Fm-3m TaC(100) on Fm-3m KCl(100) by ML-r2SCAN+rVV10 => smallest cross-interface atomic separation 3.01 Å
MgAu(110) [Pm-3m]/GaAs(100) [F-43m] by ML-r2SCAN+rVV10 => smallest cross-interface atomic separation 2.55 Å
SmSF(001) [P4/nmm]/PbS(100) [Fm-3m] by ML-r2SCAN+rVV10 => smallest cross-interface atomic separation 3.01 Å
Ge2Sb2Te5(0001) [P-3m1]/Cr2O3(01-12) [R-3c] by ML-r2SCAN+rVV10 => smallest cross-interface atomic separation 2.93 Å
SrF2(111) [Fm-3m]/NbFeSb(100) [F-43m], coincidence cell 2 by ML-r2SCAN+rVV10 => smallest cross-interface atomic separation 2.09 Å
Ba3In2O6(001) [I4/mmm]/BaPd(111) [Cmcm] by ML-r2SCAN+rVV10 => smallest cross-interface atomic separation 2.52 Å
CaAl4O7(110) [C2/c]/HfB2(10-11) [P6/mmm] by ML-r2SCAN+rVV10 => smallest cross-interface atomic separation 1.61 Å
CuBr(110) [F-43m]/Al2O3(100) [C2/m] by ML-r2SCAN+rVV10 => smallest cross-interface atomic separation 2.73 Å
Fm-3m PbTe(100) on P63/mmc BaNiO3(11-20) by ML-r2SCAN+rVV10 => smallest cross-interface atomic separation 2.30 Å
ScTe(10-11) [P6_3/mmc]/TiC(100) [Fm-3m] by ML-r2SCAN+rVV10 => smallest cross-interface atomic separation 2.15 Å
Fm-3m Na2O(111) on Pbam PbZrO3(001) by ML-r2SCAN+rVV10 => smallest cross-interface atomic separation 2.09 Å
Hf5Al3N(10-10) [P6_3/mcm]/ZnSe(110) [F-43m] by ML-r2SCAN+rVV10 => smallest cross-interface atomic separation 2.50 Å